Machine-learning estimates, not calculations

formula, space group, case, method, migration barrier [eV]
SiC, F-43m, "Sn migration by the vacancy mechanism, 3C, on C's site, paired with a vacancy of C, charge -1", estimated r²SCAN, 5.99